Estimated by a model fitted to DFT

- α-Al2O3 (R-3c), nearest-neighbor pair of substitutional silicon on the aluminum sublattice and boron at an aluminum site: ML-predicted HSE06 (remark: shallow levels aren't counted) transition level for +1/-1 relative to the VBM 6.44 eV
- cuprite (Cu2O), Na_Cu substitution paired with a C atom at an interstitial site: ML-predicted HSE06 binding energy, neutral complex from neutral partners 0.46 eV
- zinc-blende GaAs, Si on As's site next to Ta on Ga's site: surrogate HSE06 (remark: shallow levels aren't counted) location of ε(0/-1) above the valence band edge 1.31 eV
- silicon, Ag_Si-Ge_Si pair: ML-estimated HSE06 binding energy (attraction positive) for Ag_Si(-1) + Ge_Si(0) → Ag_Si–Ge_Si(-1) 0.11 eV
- zircon, ZrSiO4, nearest-neighbor pair of P at a Si site and substitutional Li on the Si sublattice: estimated HSE06 (remark: shallow levels aren't counted) energy of the +1/0 transition above the valence band top 1.33 eV
- monoclinic HfO2 (P21/c), one N atom in an interstitial position immediately neighbouring the N_O substitutional defect: estimated HSE06 pair binding energy (N_O(-1) + N_i(-3) → N_O–N_i(-4)) -0.56 eV
- alpha-quartz SiO2 (P3221), Na_Si-Li_i complex: ML-HSE06 binding energy evaluated at the conduction band's bottom 1.3 eV
- 3C-SiC (F-43m), single Mn interstitial with the Ti-on-Si substitution as its nearest neighbour: surrogate HSE06 (remark: shallow levels aren't counted) transition level below conduction band (+2/+1) 1.23 eV
- BN (F-43m), Zn-on-B substitution directly beside a single P atom replacing N: ML-HSE06 charge-neutral pair binding energy 0.79 eV
- tetragonal SrTiO3, nearest-neighbor pair of the O vacancy and a Ga_Sr substitution: ML-predicted HSE06 binding energy (positive if they attract) (Ga_Sr(+1) + v_O(+2) → Ga_Sr–v_O(+3)) 0.21 eV
- wurtzite GaN, Y on Ga's site next to Zn on Ga's site: estimated HSE06 binding energy (positive if they attract) (Y_Ga(0) + Zn_Ga(-1) → Y_Ga–Zn_Ga(-1)) 0.05 eV
- bixbyite Y2O3, mobile interstitial P [-1]: surrogate r2SCAN migration enthalpy 1.31 eV
- bromellite (BeO), interstitial vanadium neighboring a Be vacancy: estimated HSE06 (remark: shallow levels aren't counted) transition level above valence band (-2/-3) 9.15 eV
- HfZrO4 (Pc), first-neighbour pair formed by Re at a site normally held by Hf and the W_Hf substitutional defect, an ordered alloy: ML-predicted HSE06 (remark: shallow levels aren't counted) position of the -3/-4 level above the VBM 5.22 eV
- Ge (Fd-3m), Te_Ge-V_Ge pair with charge 0, diamond-cubic: ML-estimated HSE06 migration enthalpy 1.24 eV
- InP (F-43m), migration of interstitial Cr, zinc-blende, charge +2: ML-estimated r2SCAN diffusion barrier 0.97 eV